Values estimated by a neural network for possibly hypothetical materials (not first-principles results):

When monoclinic C18H12N6O4Zn [C2, #5] is calculated with ML-r2SCAN, the modulus of rigidity is 6.2 GPa.
When orthorhombic LaI2Br [Cmcm, #63] is calculated with ML-r²SCAN+rVV10, the heat of formation is -1.91 eV per atom.
When orthorhombic Li2S·5H2O (131) [Cmcm, #63] is calculated with ML-r2SCAN, the IP is 5.02 eV.
We ran ML-r2SCAN on Sc2MgCo2 [C2/c] and found that its heat of formation is -0.08 eV per atom.